Surrogate-model predictions

tetragonal TiAl3 (001) on top of trigonal CaCd2As2 (0001) by ML-r²SCAN+rVV10 (remark: this method failed a lab check: work of separation) → work of separation W_sep 1.7 J/m2
cubic PbTiO3 (100) on top of tetragonal KN3 (112) by ML-r²SCAN+rVV10 → work of separation W_sep 0.8 J/m2
C2/c Nb2O5(001) on I-4 ZnIn2Te4(100) by ML-r²SCAN+rVV10 → work of separation W_sep 0.2 J/m2
Fm-3m LaBi(100) on R-3m RbSmO2(10-14) by ML-r²SCAN+rVV10 (remark: this method failed a lab check: work of separation) → work of separation W_sep 0.6 J/m2
cubic ScS (100) on top of cubic CuCl (110) by ML-r²SCAN+rVV10 (remark: this method failed a lab check: work of separation) → work of separation W_sep 0.7 J/m2
rhombohedral RbSmO2 (0001) on top of rhombohedral Al2O3 (0001) by ML-r²SCAN+rVV10 → work of separation W_sep 0.8 J/m2
TiAl (101) coating on rock salt-structured KCl (110) by ML-r²SCAN+rVV10 (remark: this method failed a lab check: a work of adhesion's change between two substrates) → work of separation W_sep 0.6 J/m2
orthorhombic InBr (010) on top of cubic ZrO2 (111) by ML-r²SCAN+rVV10 → work of separation W_sep 0.4 J/m2
P-3m1 CaMg2Bi2(10-11) on Fdd2 Sr3P4(010) by ML-r²SCAN+rVV10 → work of separation W_sep 0.6 J/m2
hexagonal Ta4AlC3 (0001) on top of rhombohedral InBO3 (10-11) by ML-r²SCAN+rVV10 (remark: this method failed a lab check: work of separation) → work of separation W_sep 2.4 J/m2
monoclinic YTaO4 (001) on top of orthorhombic PtO2 (010) by ML-r²SCAN+rVV10 → work of separation W_sep 2.3 J/m2
tetragonal Pt2Si (101) on top of cubic Pd (111) by ML-r²SCAN+rVV10 → work of separation W_sep 3.2 J/m2